Estimated by a model fitted to DFT

Crystal & Symmetry & System & Theory & Remark & Result \\
\hline
monoclinic ZrO2 & - & Re on Zr's site next to interstitial H & estimated HSE06 & shallow levels aren't counted & ε(-1/-2) − E_V 4.85 eV \\
monoclinic HfO2 & P21/c & first-neighbour pair formed by substitutional Nb on the Hf site and one W atom in place of a host Hf atom & ML-predicted HSE06 & shallow levels aren't counted & +3/+2 level, VBM-referenced 2.67 eV \\
HfZrO4 & Pc & V_Hf defect paired with Ta on the Zr sublattice at nearest-neighbour distance, an ordered alloy & estimated HSE06 & shallow levels aren't counted & -3/-4 thermodynamic level (from VBM) 5.35 eV \\
4H-SiC & - & Lu on Si's site next to interstitial N & surrogate HSE06 & shallow levels aren't counted & -1/-2 ionization level above the VBM 2.49 eV \\
β-Si3N4 & - & nearest-neighbor pair of La substituting for Si and Fe in place of one Si atom & surrogate HSE06 & shallow levels aren't counted & transition level above valence band (-2/-3) 4.51 eV \\
bulk hexagonal BN & - & K interstitial adjacent to substitutional P on the B site & ML-estimated HSE06 & shallow levels aren't counted & energy of the +3/+1 transition above the valence band top 1.75 eV \\
periclase (MgO) & - & single Cl atom replacing O and H at an interstitial site side by side & estimated HSE06 & shallow levels aren't counted & +2/0 ionization level above the VBM 4.4 eV \\
quartz-type GeO2 & - & P replacing a Ge atom paired with substitutional S on the O sublattice & estimated HSE06 & shallow levels aren't counted & thermodynamic +1/-1 level above the valence band 4.78 eV \\
alpha-GaN & - & Mg_Ga-Fe_i complex & surrogate HSE06 & shallow levels aren't counted & thermodynamic +2/+1 level above the valence band 0.76 eV \\
hafnon, HfSiO4 & - & K substituting for Hf immediately neighbouring the P-on-Si substitution & estimated HSE06 & shallow levels aren't counted & transition level above valence band (+2/+1) 0.37 eV \\
alpha-Al2O3 & - & Ca_Al-Li_Al pair & ML-HSE06 & shallow levels aren't counted & 0/-1 level, VBM-referenced 1.41 eV \\
bixbyite In2O3 & - & Sn on In's site next to interstitial C & ML-HSE06 & shallow levels aren't counted & E(+5/+3) − E_VBM 1.16 eV \\
C-type Y2O3 & - & Mo on Y's site next to O on Y's site & ML-HSE06 & shallow levels aren't counted & -4/-5 charge-state transition energy above the VBM 5.5 eV \\
rhombohedral perovskite LaAlO3 & - & Mg on Al's site next to Sn on Al's site & estimated HSE06 & shallow levels aren't counted & transition level above valence band (0/-1) 5.09 eV \\
bulk 2H-WS2 & - & first-neighbour pair formed by the Al-on-W substitution and the Mo_W substitutional defect & estimated HSE06 & shallow levels aren't counted & -1/-2 charge-state transition energy above the VBM 0.54 eV \\
w-AlN & - & nearest-neighbor pair of Zn replacing an Al atom and Zn on the Al site & ML-estimated HSE06 & shallow levels aren't counted & thermodynamic 0/-1 level above the valence band 0.81 eV \\
zinc-blende GaP & - & Li-on-Ga substitution as a nearest neighbour of Sn substituting for Ga & ML-estimated HSE06 & shallow levels aren't counted & 0/-1 ionization level above the VBM 0.28 eV \\
Si2N2O & Cmc21 & missing silicon atom beside substitutional magnesium on the silicon sublattice & estimated HSE06 & shallow levels aren't counted & ε(-2/-4) referenced to the valence band edge 3.75 eV \\
C & Fd-3m & one F atom in place of a host C atom adjacent to Zr at a site normally held by C & surrogate HSE06 & shallow levels aren't counted & 0/-1 thermodynamic level (from VBM) 3.06 eV \\